A fitted model's guesses

Calculations on Rb3Ni2CoF9 [P-3m1] with ML-r2SCAN+U shifted to the HSE06 gap yield a threshold energy for direct absorption of 1 per micrometer of 5.72 eV. With ML-r2SCAN shifted to the HSE06 gap, we obtain for Mn₂Ge₃ [P4̄c2] a threshold energy for direct absorption of 1 per micrometer of 1.02 eV. Calculations on Cs2AlRe(CN)6 [Fm-3m] with ML-r2SCAN+rVV10 shifted to the HSE06 gap yield a threshold energy for direct absorption of 1 per micrometer of 4.42 eV. With ML-r2SCAN shifted to the HSE06 gap, we obtain for CaCrTeO₆ [C2] a threshold energy for direct absorption of 1 per micrometer of 2.78 eV. With ML-r2SCAN+rVV10 shifted to the HSE06 gap, we obtain for C16H8Cl2Br2O2S2 [P-1] a threshold energy for direct absorption of 1 per micrometer of 3.54 eV. Calculations on Cu₃Se₂S [Cc] with ML-r2SCAN+rVV10 shifted to the HSE06 gap yield a threshold energy for direct absorption of 1 per micrometer of 1.00 eV. Calculations on Li₇VF₁₂ [R3̄] with ML-r2SCAN shifted to the HSE06 gap yield a threshold energy for direct absorption of 1 per micrometer of 4.19 eV. Calculations on CsHgVO₄ [C2] with ML-r2SCAN shifted to the HSE06 gap yield a threshold energy for direct absorption of 1 per micrometer of 4.36 eV.